Machine-learning estimates, not calculations

formula, functional, remark, ideal work of separation (W_sep) [J m⁻²]
TaSb2 (20-1) [C2/m]/Zr2Ni (211) [I4/mcm] stack, ML-predicted r2SCAN+rVV10, -, 2.68
I41/amd YSi2(001) on P42/mnm ZnF2(100), ML-predicted r2SCAN+rVV10, this method failed a lab check: work of separation, 0.55
ScB2 (0001) [P6/mmm]/Pt (111) [Fm-3m] stack, ML-predicted r2SCAN+rVV10, -, 5.64
LaRu2 (100) [Fd-3m]/BaSrTi2O6 (100) [I4mm] [perovskite (110)] stack, ML-predicted r2SCAN+rVV10, this method failed a lab check: work of separation, 1.7
MoO2 (100) [P42/mnm]/Bi (01-12) [R-3m] stack, ML-predicted r2SCAN+rVV10, -, 0.46
Co2Si (100) [Pnma]/YbIn (110) [Pm-3m] stack, ML-predicted r2SCAN+rVV10, -, 3.32
Immm V3B4(110) on P63/mmc Tm(10-11), ML-predicted r2SCAN+rVV10, -, 3.75
WN (0001) [P-6m2]/PrMg2 (111) [Fd-3m] stack, ML-predicted r2SCAN+rVV10, -, 4.28
SrAg5 (0001) [P6/mmm]/HfB2 (0001) [P6/mmm] stack, ML-predicted r2SCAN+rVV10, -, 3.68
CuAl (001) [C2/m]/SrHBr (001) [P4/nmm] stack, ML-predicted r2SCAN+rVV10, this method failed a lab check: work of separation, 0.41
Ru5Si3 (010) [Pbam]/La (100) [Fm-3m] stack, ML-predicted r2SCAN+rVV10, -, 3.6
LaCd (100) [Pm-3m]/MnAs (10-10) [P63/mmc] stack, ML-predicted r2SCAN+rVV10, -, 2.2